# Estimates from a network trained on simulations

- Ba4Mn2O7 (P21/c): ML-r2SCAN+U largest sphere-integrated spin magnetic moment 3.21 μB
- CrKRb3S4 (P213): ML-r2SCAN+rVV10 largest sphere-integrated spin magnetic moment 1.95 μB